CsI2F in P4/mmm by ML-r2SCAN, of the electrons alone, at long wavelengths → index of refraction 1.9
Ca2Mg2P2O in I4/mmm by ML-HSE06 → index of refraction 2.6
SnTiF6 in P-1 by ML-HSE06 → index of refraction 1.7
ordered As2Se1.5S1.5 in Pmc2_1 by ML-HSE06 → index of refraction 3.8